Machine-learning estimates, not calculations

surrogate r²SCAN+rVV10 predicts that P6/mmm YCu5(0001) on P-3m1 BaMg2Bi2(0001) (remark: this method failed a lab check: work of separation) has a work per unit area to separate the interface into two free surfaces of 2.02 J/m^2.
surrogate r²SCAN+rVV10 predicts that trigonal Zr5Te6(10-10) with a cubic V3Sn(111) overlayer has a work per unit area to separate the interface into two free surfaces of 2.53 J/m^2.